* β-Al0.75In0.5Ga0.75O3–β-Al1.5In0.25Ga0.25O3 heterointerface on β-Lu0.75Ga1.25O3(010): an ML model of a dielectric-dependent hybrid+SOC (remark: this method failed a lab check) barrier height for holes going from β-Al0.75In0.5Ga0.75O3 to β-Al1.5In0.25Ga0.25O3 0.22 eV
* TlAgZn2P2S6 in I222, orthorhombic, temperature: 300: ML-DFT-r2SCAN direction-averaged phonon thermal conductivity of the isotopically pure crystal at 300 K from the Boltzmann transport equation with r2SCAN 0.51 W/mK
* Zr5ZnFe2Si2C in P2/m, monoclinic: ML-DFT-r2SCAN incompressibility 132 GPa
* KNaLaAg(BO3)2 in P2_1/c, monoclinic: ML-DFT-r2SCAN hole eff. mass 5.1 m_0